# Machine-learning estimates for materials that may not exist (not calculations)

With ML-r2SCAN+rVV10 with HSE06 band edges, we obtain for PtS$_{2}$ monolayer on a ZrSiS electrode (remark: this method failed a lab check) a Schottky barrier to the conduction band of 0.72 eV.
Calculations on La2Si2O7 in C2/m with ML-DFT (r2SCAN) yield a static dielectric constant of 10.2.
With ML-DFT (r2SCAN), we obtain for a neutral S vacancy in LiScNpS4 in Imma (S-rich) a formation energy E$_{f}$ of 3.61 eV.
Calculations on InBP$_{2}$F$_{12}$ in P6$_{3}$22, #182 with ML-r2SCAN+rVV10 yield a compression modulus of 14.6 GPa.
With ML-DFT (r2SCAN), we obtain for amorphous SiO2/HfO2 with an oxide layer of 75% Th and 25% Li (remark: a learned potential made the glass; this method failed a lab check; the HfO2 is largely crystalline) a ΔV$_{th}$ of -0.586 V.
Calculations on VNaS$_{2}$ in R3m, #160 (T = 300 K) with ML-DFT (r2SCAN) yield a lattice thermal conductivity without isotope scattering of 5.4 W/(m·K).
Calculations on Zn$_{2}$ZrSr in P4/mmm, #123 with ML-DFT (r2SCAN) yield a plasma energy of 3.53 eV.
Calculations on C$_{2}$H$_{10}$N$_{2}$O$_{8}$P$_{2}$Cu$_{2}$ in C2/c, #15 with ML-r2SCAN+rVV10 yield a modulus of rigidity (G) of 19.0 GPa.